Rough figures, taken from calculations and perturbed at random.

The approximate r2SCAN+rVV10 with HSE06 band edges conduction band offset (top layer relative to the bottom layer) for the 2D heterostructure PtSSe/WSeS is about -0.14 eV.
With exchange and correlation described by approximate r2SCAN+rVV10 with HSE06 band edges, the conduction band offset (top layer relative to the bottom layer) for the 2D heterostructure In2Se3-tet/In2Se3-oct (remark: unreliable, as it has next to no gap) is 1.51 eV.
The approximate r2SCAN+rVV10 with HSE06 band edges functional places the conduction band offset (top layer relative to the bottom layer) for the 2D heterostructure PtO2/WSi2N4 at about -1.65 eV.
Approximate r2SCAN+rVV10 with HSE06 band edges | the 2D heterostructure CH/SnS | conduction band offset (top layer relative to the bottom layer) | about 1.44 eV
According to approximate r2SCAN+rVV10 with HSE06 band edges, the conduction band offset (top layer relative to the bottom layer) for the 2D heterostructure PtSSe/PbFI equals 0.3 eV.
Turning to the 2D heterostructure PtSTe/HfS2 (remark: unreliable, as it has next to no gap), the approximate r2SCAN+rVV10 with HSE06 band edges conduction band offset (top layer relative to the bottom layer) amounts to about 1.0 eV.
The table lists the approximate r2SCAN+rVV10 with HSE06 band edges conduction band offset (top layer relative to the bottom layer) for the 2D heterostructure PtSeS/HfSe2 as 0.3 eV.
Q: What is the approximate r2SCAN+rVV10 with HSE06 band edges conduction band offset (top layer relative to the bottom layer) for the 2D heterostructure PbO/SnS2 (remark: unreliable, as it has next to no gap)? A: about 2.7 eV.
Applied to the 2D heterostructure ZrSe3/In2Se3-tet, approximate r2SCAN+rVV10 with HSE06 band edges gives the conduction band offset (top layer relative to the bottom layer) as about -0.50 eV.
Using approximate r2SCAN+rVV10 with HSE06 band edges, we find that the conduction band offset (top layer relative to the bottom layer) for WSe2 on SnS is -0.45 eV.
Our approximate r2SCAN+rVV10 with HSE06 band edges estimate of the conduction band offset (top layer relative to the bottom layer) for the 2D heterostructure phosphorene/Mo0.5W0.5Se2 is 0.04 eV.
The approximate r2SCAN+rVV10 with HSE06 band edges number for the conduction band offset (top layer relative to the bottom layer) of MoTeSe on ZrS2 is 1.2 eV.
Estimated conduction band offset (top layer relative to the bottom layer) for PtSeTe on SnS2 (remark: unreliable, as it has next to no gap) (approximate r2SCAN+rVV10 with HSE06 band edges): 0.68 eV.
